a MoIr3 contact on β-Ga2O3(001) was studied in ML-r2SCAN, where its interface energy equals 2.54 J/m².

Within ML-r2SCAN, a Sm contact on GaP(001) is found to have an interface energy of -3.17 J/m².

Within ML-r2SCAN, Mo2B on InP(001) is found to have an interface energy of 1.03 J/m².

Within ML-r2SCAN, a LaIr2 contact on ZnO(000-1) is found to have an interface energy of -2.20 J/m².

Within ML-r2SCAN, a Nb6C5 contact on Ge(110) is found to have an interface energy of 1.10 J/m².

a CaSi contact on AlN(0001) was studied in ML-r2SCAN, where its interface energy equals 1.66 J/m².

Within ML-r2SCAN, an YSb contact on AlN(000-1) is found to have an interface energy of 1.71 J/m².

ScIr on GaN(0001) was studied in ML-r2SCAN, where its interface energy equals 1.30 J/m².